Properties predicted by machine learning for possibly hypothetical materials (not calculations).

Cd4Te3Se (P-43m), F on Se's site
functional: ML-DFT-HSE06
remark: further charges may be stable
Ec − ε(0/−): 0.10 eV

Y2ZnGa2 (P4/mbm)
functional: ML-DFT-r2SCAN
DOS(EF): 0.454 per eV per atom

As3Pd2PtRh3 (P-62m)
functional: ML-DFT-r2SCAN
√⟨v_F²⟩: 4.00 ×10⁵ m/s

C3H4N6O2 (P21/c)
functional: ML-DFT-r2SCAN
Eg (r2SCAN, no SOC): 3.09 eV

cubic germanium(110) grown on cubic barium stannate (110)
functional: ML-r2SCAN+rVV10
dipole potential step across the interface: 0.33 eV

NH4Rb2Tl3Zn2InAlF14 (P1)
functional: ML-DFT-r2SCAN
magnetic moment: 0.000 μ_B/atom

Mg7Ga5 (Pmm2)
functional: ML-DFT-r2SCAN
density ρ: 3.74 g/cc

InGa3As3P (Pmn21), at 300 K
functional: ML-r2SCAN+rVV10
frequency at which the normalised accumulated lattice thermal conductivity reaches 90%: 103 cm-1